Learned estimates of DFT results for known or invented materials (not calculations).

La(001) on ZrO2(210) (polar orthorhombic hafnia structure) was studied in ML-r²SCAN+rVV10 with HSE06 band edges, where its electron barrier equals 0.89 eV.
bilayer Nb4Co2NiSe12 was studied in ML-r²SCAN+rVV10 (remark: this method failed a lab check), where its work of separation equals 0.348 J/m².